# Predictions of a model fitted to DFT (not calculations)

According to ML-r²SCAN, of the electrons alone, at long wavelengths, HfLu2O4Se [R-3m] has an optical birefringence of 0.033.
At the ML-DFT-HSE06 level, IrCaSr2O6 [Fm-3m] shows an optical birefringence of 0.007.
According to ML-r²SCANh, of the electrons alone, at long wavelengths, RaTa2O6 [P-31m] has an optical birefringence of 0.202.
At the ML-r²SCANh, of the electrons alone, at long wavelengths level, In4CdMgGe2N8 [P1] shows an optical birefringence of 0.035.
At the ML-r²SCAN and r²SCAN+rVV10 level, Gd6Bi2TeO11 [P-3c1] shows an optical birefringence of 0.064.
According to ML-DFT-r2SCAN, WMg3N4 [Pmn21] has an optical birefringence of 0.064.
According to ML-DFT-HSE06, Cd5Cs4Te6S5 [P-3] has an optical birefringence of 0.285.
According to ML-DFT-r2SCAN, BiAs3O9 [P-3m1] has an optical birefringence of 0.055.
At the ML-DFT-HSE06 level, InZrS6 [Pm] shows an optical birefringence of 0.491.
At the ML-r²SCAN, of the electrons alone, at long wavelengths level, K2RaTa2O7 [I4/mmm] shows an optical birefringence of 0.113.
According to ML-r²SCAN and HSE06, Ga3In28AsO48 [P-1] has an optical birefringence of 0.034.
At the ML-DFT-HSE06 level, AgMg2GaSe4 [I-42m] shows an optical birefringence of 0.046.
According to ML-DFT-r2SCAN, Fe2SrSiS4 [I222] has an optical birefringence of 0.371.
According to ML-r²SCAN+U, Ni2Sr3O5 [Immm] has an optical birefringence of 0.287.
At the ML-r²SCAN, of the electrons alone, at long wavelengths level, Nb2BaO6 [Pmma] shows an optical birefringence of 0.282.
At the ML-DFT-HSE06 level, ZrNiMgO4 [P2] shows an optical birefringence of 0.072.
At the ML-DFT-HSE06 level, Zn2MgTe3 [Cc] shows an optical birefringence of 0.007.
According to ML-DFT-HSE06, C6H12N2NiO6 [P21] has an optical birefringence of 0.083.
According to ML-r²SCAN and r²SCAN+rVV10, AlMg2AgTe4 [I-42m] has an optical birefringence of 0.035.
According to ML-r²SCAN, of the electrons alone, at long wavelengths, Rb2LiSbSeS3 [P21/c] has an optical birefringence of 0.066.
According to ML-DFT-r2SCAN, SnLiNa2F7 [C2/c] has an optical birefringence of 0.009.
At the ML-DFT-HSE06 level, DyCr(BO3)2 [R-3] shows an optical birefringence of 0.094.
At the ML-DFT-HSE06 level, MoScSr4O8 [P2/m] shows an optical birefringence of 0.035.
According to ML-DFT-HSE06, AlLaCa2Se5 [Cmc21] has an optical birefringence of 0.065.
According to ML-DFT-HSE06, BiCaO2F [P21/m] has an optical birefringence of 0.179.
According to ML-r²SCAN, of the electrons alone, at long wavelengths, HfMo8O26 [P-1] has an optical birefringence of 0.281.
According to ML-DFT-r2SCAN, Ba2Ge [Pnma] has an optical birefringence of 0.283.
According to ML-r²SCAN+U and HSE06, VThSi4O11 [Pna21] has an optical birefringence of 0.026.
According to ML-r²SCAN and r²SCAN+rVV10, SnGeO2 [R3] has an optical birefringence of 0.113.
At the ML-DFT-r2SCAN level, Sr2AsH [Pm-3] shows an optical birefringence of 0.012.
At the ML-DFT-HSE06 level, CoZnAs2O7 [P-1] shows an optical birefringence of 0.054.
At the ML-r²SCAN and r²SCAN+rVV10 level, C4H5AgN4S2 [P-1] shows an optical birefringence of 0.332.